Machine-learning estimates, not calculations

crystal & theory & remark & result \\
\hline
Cmcm SrSn(010) on I-42d CuPN2(100) & estimated r2SCAN+rVV10 & this method failed a lab check: work of separation & interface separation energy 2.43 J/m^2 \\
CoAl(110) on a Ni$_2$B(112) (CuAl2 structure) substrate & estimated r2SCAN+rVV10 & this method has passed no lab check, and failed one on pairs that react & work of interfacial separation per unit area 3.97 J/m^2 \\
Ti$_2$N(111) on a CaHI(001) substrate & estimated r2SCAN+rVV10 & this method failed a lab check: work of separation & interface separation energy 0.46 J/m^2 \\
Zr$_5$Te$_4$(110) on a La$_2$BiO$_2$(101) substrate & estimated r2SCAN+rVV10 & - & interface separation energy 1.01 J/m^2 \\